Estimates, from a fitted model

For each compound: ML-estimated lattice part of the thermal conductivity [W/(m K)]; ML-estimated linear thermal expansion coefficient [ppm/°C]
BaAlAg5 1.18, 18
RuGe0.16Sb2Te0.84 1.30, 11
cubic CoSb2Dy [Im-3] 3.31, 12
Eu3BaSb2S8 0.88, 14
InAs0.77P0.23 [F-43m] 20.1, 5.1
Hf0.28Zr0.72Se2 3.12, 14
In2Be5Sb6 5.8, 10
Pr0.9Fe4Sb11.97As0.03 1.28, 13
Ca2NbGa4SiRu 3.11, 12
Sn0.707Ge0.303Te 1.26, 17
Fe2Cs4S5 1.03, 25
Nd0.92La0.08B4 29.9, 6.7
Ta1.16Fe0.84P 12.0, 9
BaCoNiP2 5.9, 12
HfSiRh 8.6, 9
GeTe3As 0.78, 15
AgNdSb 1.99, 15
As4S7Au 1.65, 20
LiHoHf2Se2S4 2.29, 11
Yb0.94Fe3.2Mn0.8Sb12.07 1.18, 14